Surrogate-model predictions

ML-estimated DFT-HSE06 predicts that vacancy-assisted diffusion of substitutional C on P sites in InP (indium(III) phosphide) (q=0) has a migration barrier of 2.3 eV.
ML-estimated DFT-HSE06 gives diffusion of interstitial Mo in GeO₂ (germania) (P4₂/mnm) (rutile, q=+3) a migration barrier of 2.19 eV.
ML-DFT-HSE06 predicts that Se migration by the interstitial mechanism in HfZrO4 (Pc) (ordered ferroelectric, charge +2) has a migration barrier of 1.54 eV.
ML-DFT-r2SCAN predicts that Zn migration by the vacancy mechanism in TiO2 (I41/amd) (anatase, on Ti's site, paired with a vacancy of Ti, charge -6) has a migration barrier of 2.02 eV.
ML-DFT-r2SCAN predicts that diffusion of interstitial C in Ga₂O₃ (gallium(III) oxide) (C2/m) (β-phase, q=-2) has a migration barrier of 1.53 eV.
estimated DFT-r2SCAN predicts that diffusion of interstitial Br in ZnTe (zinc telluride) (q=-1) has a migration barrier of 1 eV.
ML-estimated DFT-r2SCAN gives Fe migration by the interstitial mechanism in HfO2 (Pca21) (polar orthorhombic, charge 0) a migration barrier of 1.43 eV.
ML-predicted DFT-r2SCAN gives diffusion of interstitial W in InGaAs₂ (P4̄m2) (ordered zinc-blende, q=+1) a migration barrier of 0.77 eV.
ML-predicted DFT-r2SCAN gives vacancy-assisted diffusion of substitutional P on Ni sites in NiSi₂ (nickel disilicide) (Fm3̄m) (fluorite-type) a migration barrier of 2.78 eV.
ML-estimated DFT-r2SCAN predicts that diffusion of interstitial La in ZrO₂ (zirconium dioxide) (P4₂/nmc) (tetragonal, q=+3) has a migration barrier of 2.46 eV.
ML-predicted DFT-r2SCAN gives diffusion of interstitial Ru in CdTe (cadmium telluride) (q=+2) a migration barrier of 0.93 eV.
ML-predicted DFT-r2SCAN predicts that W migration by the vacancy mechanism in TiC (Fm-3m) (rock-salt, on Ti's site, paired with a vacancy of Ti) has a migration barrier of 4.91 eV.
estimated DFT-r2SCAN predicts that diffusion of interstitial W in SnO₂ (stannic oxide) (P4₂/mnm) (rutile, q=+1) has a migration barrier of 1.35 eV.
ML-estimated DFT-HSE06 gives vacancy-assisted diffusion of substitutional In on Si sites in SiC (silicon carbide) (F4̄3m) (3C, q=+1) a migration barrier of 6.7 eV.
surrogate DFT-HSE06 predicts that diffusion of interstitial Mo in ZnSe (zinc(II) selenide) (q=0) has a migration barrier of 1.14 eV.
ML-predicted DFT-HSE06 predicts that diffusion of interstitial Cr in GaAs (gallium(III) arsenide) (q=0) has a migration barrier of 0.9 eV.
estimated DFT-r2SCAN gives diffusion of interstitial Te in SiO₂ (silicon dioxide) (P3₂21) (α-quartz, q=+2) a migration barrier of 0.47 eV.
ML-predicted DFT-r2SCAN predicts that diffusion of interstitial Ge in BN (boron nitride) (P6₃/mmc) (hexagonal, q=+1) has a migration barrier of 0.34 eV.
ML-estimated DFT-r2SCAN predicts that vacancy-assisted diffusion of substitutional I on Ge sites in Ge (germanium) (q=-2) has a migration barrier of 1.39 eV.
surrogate DFT-HSE06 gives diffusion of interstitial Bi in GaN (gallium(III) nitride) (q=-1) a migration barrier of 1.72 eV.
ML-predicted DFT-r2SCAN gives Ni migration by the interstitial mechanism in C (Fd-3m) (diamond-cubic, charge +2) a migration barrier of 1.02 eV.
ML-predicted DFT-HSE06 gives diffusion of interstitial Sn in CaF₂ (calcium fluoride) (Fm3̄m) (fluorite-type, q=+4) a migration barrier of 2.45 eV.
estimated DFT-HSE06 gives vacancy-assisted diffusion of substitutional Re on Al sites in Al₂O₃ (aluminum oxide) (C2/m) (θ-phase, q=-4) a migration barrier of 2.63 eV.
ML-DFT-HSE06 predicts that vacancy-assisted diffusion of substitutional Ga on N sites in AlN (aluminum nitride) (q=-1) has a migration barrier of 4.74 eV.